Surrogate-model predictions

{"formula": "monoclinic Ga2Se3 (010) covered by cubic YbIn (110)", "xc": "ML-predicted r2SCAN+rVV10", "remark": "this method failed a lab check: work of separation", "W_sep [J m-2]": 1.58}
{"formula": "cubic Sc4C3 (110) covered by trigonal BaMg2P2 (10-11)", "xc": "ML-predicted r2SCAN+rVV10", "W_sep [J m-2]": 1.44}
{"formula": "VB (111) with a Nb (110) overlayer", "xc": "ML-predicted r2SCAN+rVV10", "remark": "this method has passed no lab check, and failed one on pairs that react", "W_sep [J m-2]": 4.73}
{"formula": "rhombohedral PdCoO2 (01-15) covered by tetragonal CuAl2 (101)", "xc": "ML-predicted r2SCAN+rVV10", "W_sep [J m-2]": 3.46}
{"formula": "monoclinic TiO (20-1) covered by orthorhombic BaPd (010)", "xc": "ML-predicted r2SCAN+rVV10", "W_sep [J m-2]": 0.86}
{"formula": "cubic ThNiSn (110) covered by cubic BP (110)", "xc": "ML-predicted r2SCAN+rVV10", "W_sep [J m-2]": 2.34}
{"formula": "Fd-3m TiW(100) [bcc (100)] on P-6m2 NbN(10-10)", "xc": "ML-predicted r2SCAN+rVV10", "W_sep [J m-2]": 3.73}
{"formula": "rhombohedral GaGeTe (0001) covered by hexagonal CdS (0001)A", "xc": "ML-predicted r2SCAN+rVV10", "W_sep [J m-2]": 0.21}
{"formula": "tetragonal HgCdTe2 (112) [zincblende (110)] covered by orthorhombic YBO3 (100)", "xc": "ML-predicted r2SCAN+rVV10", "W_sep [J m-2]": 0.68}
{"formula": "cubic LiI (100) covered by cubic Pt (100)", "xc": "ML-predicted r2SCAN+rVV10", "remark": "this method failed a lab check: work of separation", "W_sep [J m-2]": 1.11}
{"formula": "Cmcm TaB(010) on R-3m CaCN2(01-12)", "xc": "ML-predicted r2SCAN+rVV10", "remark": "this method failed a lab check: work of separation", "W_sep [J m-2]": 1.45}
{"formula": "cubic La (111) covered by cubic ZrW2 (111)", "xc": "ML-predicted r2SCAN+rVV10", "W_sep [J m-2]": 3.43}
{"formula": "hexagonal V2GaC (0001) covered by cubic PdCu3 (110)", "xc": "ML-predicted r2SCAN+rVV10", "W_sep [J m-2]": 4.33}
{"formula": "Pm-3m SrTl(111) on P4/mmm SrNb4O6(001)", "xc": "ML-predicted r2SCAN+rVV10", "W_sep [J m-2]": 1.61}
{"formula": "I41/amd Mo2N(001) on Fd-3m LaMg2(100)", "xc": "ML-predicted r2SCAN+rVV10", "W_sep [J m-2]": 2.76}
{"formula": "tetragonal CaHBr (001) covered by tetragonal Sn (100)", "xc": "ML-predicted r2SCAN+rVV10", "remark": "this method failed a lab check: work of separation", "W_sep [J m-2]": 0.24}
{"formula": "cubic TiW (100) [bcc (100)] covered by hexagonal Ru (0001)", "xc": "ML-predicted r2SCAN+rVV10", "W_sep [J m-2]": 5.09}
{"formula": "trigonal MgBr2 (0001) covered by cubic Mo3Si (110)", "xc": "ML-predicted r2SCAN+rVV10", "remark": "this method failed a lab check: work of separation", "W_sep [J m-2]": 0.58}
{"formula": "hexagonal TiB2 (0001) covered by hexagonal HfB2 (0001)", "xc": "ML-predicted r2SCAN+rVV10", "W_sep [J m-2]": 9.5}
{"formula": "tetragonal NiSi3P4 (100) covered by rhombohedral Cr2O3 (01-12)", "xc": "ML-predicted r2SCAN+rVV10", "W_sep [J m-2]": 0.97}
{"formula": "P213 RuSi(110) on R-3m KLaTe2(10-14)", "xc": "ML-predicted r2SCAN+rVV10", "W_sep [J m-2]": 0.9}
{"formula": "trigonal TiSe2 (0001) covered by cubic TmIn3 (100)", "xc": "ML-predicted r2SCAN+rVV10", "W_sep [J m-2]": 1.31}
{"formula": "monoclinic Nb2Se (001) covered by cubic Ni (100)", "xc": "ML-predicted r2SCAN+rVV10", "W_sep [J m-2]": 2.54}
{"formula": "orthorhombic Ag2SO4 (111) covered by cubic Pd (110)", "xc": "ML-predicted r2SCAN+rVV10", "remark": "this method failed a lab check: work of separation", "W_sep [J m-2]": 1.62}
{"formula": "Pm-3m KMgH3(110) on F-43m VFeSb(110)", "xc": "ML-predicted r2SCAN+rVV10", "W_sep [J m-2]": 2.01}
{"formula": "hexagonal Ru2B3 (10-12) covered by orthorhombic PdGe (101)", "xc": "ML-predicted r2SCAN+rVV10", "W_sep [J m-2]": 3.06}
{"formula": "orthorhombic ZrSi2 (021) covered by hexagonal Dy (10-10)", "xc": "ML-predicted r2SCAN+rVV10", "W_sep [J m-2]": 2.94}
{"formula": "cubic KBr (100) covered by tetragonal CuAu (101)", "xc": "ML-predicted r2SCAN+rVV10", "remark": "this method failed a lab check: work of separation", "W_sep [J m-2]": 0.45}
{"formula": "orthorhombic LaRh (010) covered by cubic Ni3Si (111)", "xc": "ML-predicted r2SCAN+rVV10", "W_sep [J m-2]": 2.68}
{"formula": "Pnma TiSi(001) on Pnma Cs2S(101)", "xc": "ML-predicted r2SCAN+rVV10", "remark": "this method failed a lab check: work of separation", "W_sep [J m-2]": 0.91}
{"formula": "orthorhombic Ag3Sn (001) covered by hexagonal Ti2GaN (0001)", "xc": "ML-predicted r2SCAN+rVV10", "W_sep [J m-2]": 3.22}
{"formula": "cubic ScRh3 (100) covered by cubic HoS (100)", "xc": "ML-predicted r2SCAN+rVV10", "W_sep [J m-2]": 3.09}